Surrogate-model predictions

Crystal & Theory & Remark & Interface separation energy [J/m^2] \\
\hline
Ta(110) covered by Pd16S7(110) & estimated r2SCAN+rVV10 & - & 4.47 \\
Im-3m V(110) on F-43m GaSb(110) & estimated r2SCAN+rVV10 & this method failed a lab check: work of separation & 2.76 \\